formula, symmetry, case, functional, surface energy [J/m²]
Cs₂Zr₃Ga₃O₁₀, C2/m, (100) slab, ML-r²SCAN+rVV10, 0.26